Values estimated by a neural network for known or invented materials

When InSb/InSb on InP0.1875Sb0.8125(001) is calculated with ML-HSE06 with spin–orbit coupling (remark: this method failed a lab check), the valence-band edge of the first layer above that of the second layer is 0.00 eV.

When BaIBr2 (space group No. 12) is calculated with ML-r2SCAN+rVV10, the CBM effective mass is 2.54 m0.

When a neutral Cd-site vacancy (V_{Cd}) in CdMg3Se4 (space group No. 115) (under cadmium-rich conditions) is calculated with ML-r2SCAN+rVV10, the formation enthalpy is 4.13 eV.

When the LiBiO2 bilayer is calculated with ML-r2SCAN+rVV10 (remark: this method failed a lab check), the separation energy per unit area is 0.352 J m⁻².

We ran ML-r2SCAN meta-GGA on YPd14Au (space group No. 123) and found that its bare plasma frequency ωpl is 4.23 eV.

We ran ML-r2SCAN+rVV10 on TiAl(101) on BaO(001) (rock salt structure) (remark: this method failed a lab check) and found that its interface separation energy is 1.20 J m⁻².

We ran ML-r2SCAN with hybrid band edges on amorphous P2Ti2O9/gallium nitride (remark: a learned potential made the glass; this method failed a lab check) and found that its electron barrier height is 1.51 eV.

We ran ML-r2SCAN meta-GGA on the (0001) surface of Nb4CN3 (space group No. 166) and found that its meta-GGA (r2SCAN) adsorption energy for *H is -0.72 eV.